Machine-learning estimates for known or invented materials (not calculations):

With ML-r2SCAN+U, we obtain for Fe2TeO6 (Pbcn) a lattice vibrational free energy at 600 K of -24 meV atom⁻¹.
With ML-DFT (r2SCAN), we obtain for BaRhZn2 (P2/m) a lattice vibrational free energy at 600 K of -217 meV atom⁻¹.
With ML-r2SCAN+U, we obtain for Ba4Zn3NbO12 (Imma) a lattice vibrational free energy at 600 K of -96 meV atom⁻¹.
Calculations on As2O (P21/c) with ML-r2SCAN+rVV10 yield a lattice vibrational free energy at 600 K of -123 meV atom⁻¹.
With ML-DFT (r2SCAN), we obtain for NaInSiF6 (P312) a lattice vibrational free energy at 600 K of -101 meV atom⁻¹.
With ML-DFT (r2SCAN), we obtain for LuMg2Cu9 (Cmcm) a lattice vibrational free energy at 600 K of -156 meV atom⁻¹.
With ML-r2SCAN+rVV10, we obtain for Cs2Fe3S4 (Ibam) a lattice vibrational free energy at 600 K of -164 meV atom⁻¹.
Calculations on Mg2Hg2OF6 (Fd-3m) with ML-DFT (r2SCAN) yield a lattice vibrational free energy at 600 K of -94 meV atom⁻¹.
With ML-DFT (r2SCAN), we obtain for Ca3MgGe4F24 (Fm-3m) a lattice vibrational free energy at 600 K of -77 meV atom⁻¹.
With ML-DFT (r2SCAN), we obtain for CsUO2(AsO3)3 (R-3c) a lattice vibrational free energy at 600 K of -70 meV atom⁻¹.
Calculations on RbKZn2As2 (P-3m1) with ML-r2SCAN+rVV10 yield a lattice vibrational free energy at 600 K of -200 meV atom⁻¹.
Calculations on Al9ReNi6O23 (C2) with ML-DFT (r2SCAN) yield a lattice vibrational free energy at 600 K of -5 meV atom⁻¹.
Calculations on Pb2TiF8 (C2/m) with ML-r2SCAN+rVV10 yield a lattice vibrational free energy at 600 K of -129 meV atom⁻¹.
Calculations on La7GdMn8O28 (P321) with ML-r2SCAN+U yield a lattice vibrational free energy at 600 K of -47 meV atom⁻¹.
Calculations on Cu2Ga2Se3Te (C2) with ML-DFT (r2SCAN) yield a lattice vibrational free energy at 600 K of -180 meV atom⁻¹.
With ML-r2SCAN+U, we obtain for Mn10Si3Sn5Ge2O30 (Pna21) a lattice vibrational free energy at 600 K of -42 meV atom⁻¹.
Calculations on AgZn2GaTe4 (I-42m) with ML-r2SCAN+rVV10 yield a lattice vibrational free energy at 600 K of -214 meV atom⁻¹.
Calculations on RbKNa2Te2 (P4mm) with ML-r2SCAN+rVV10 yield a lattice vibrational free energy at 600 K of -235 meV atom⁻¹.
With ML-r2SCAN+rVV10, we obtain for Er2ZrS5 (Pnma) a lattice vibrational free energy at 600 K of -127 meV atom⁻¹.
With ML-r2SCAN+rVV10, we obtain for Li2O (lithium oxide) (R-3m) a lattice vibrational free energy at 600 K of 3 meV atom⁻¹.
Calculations on InMoO4 (C2/c) with ML-r2SCAN+U yield a lattice vibrational free energy at 600 K of -46 meV atom⁻¹.
Calculations on Rb2Na2ZrSe4 (P-1) with ML-DFT (r2SCAN) yield a lattice vibrational free energy at 600 K of -222 meV atom⁻¹.
Calculations on Ca4Mn3O7(HO3) (Amm2) with ML-r2SCAN+U yield a lattice vibrational free energy at 600 K of -28 meV atom⁻¹.
Calculations on Pr6Be6AlGaSn3O24 (P-421m) with ML-DFT (r2SCAN) yield a lattice vibrational free energy at 600 K of -23 meV atom⁻¹.
With ML-DFT (r2SCAN), we obtain for Ga3Al (Pm-3m) a lattice vibrational free energy at 600 K of -203 meV atom⁻¹.
With ML-DFT (r2SCAN), we obtain for TaW4Mo (P-3m1) a lattice vibrational free energy at 600 K of -147 meV atom⁻¹.
Calculations on Cu3O (P-31m) with ML-DFT (r2SCAN) yield a lattice vibrational free energy at 600 K of -129 meV atom⁻¹.
With ML-DFT (r2SCAN), we obtain for CdBi3PO8 (C2/m) a lattice vibrational free energy at 600 K of -81 meV atom⁻¹.
With ML-r2SCAN+rVV10, we obtain for LiCa2IBr2ClF (P-1) a lattice vibrational free energy at 600 K of -175 meV atom⁻¹.
Calculations on NaRhSe2 (P-3m1) with ML-DFT (r2SCAN) yield a lattice vibrational free energy at 600 K of -156 meV atom⁻¹.
With ML-DFT (r2SCAN), we obtain for Ca3ScAs3 (P63/m) a lattice vibrational free energy at 600 K of -163 meV atom⁻¹.
Calculations on Sc2SnS5 (C2/m) with ML-DFT (r2SCAN) yield a lattice vibrational free energy at 600 K of -120 meV atom⁻¹.